Estimates, from a fitted model

For each compound: ML-estimated elastic constant C44 [GPa]; ML-estimated melting point [K]
VBO₄: 31.1 1028
ErGeI₅: 9.0 787
GaCu₀.₉₄K₀.₀₆O₂: 33.1 1652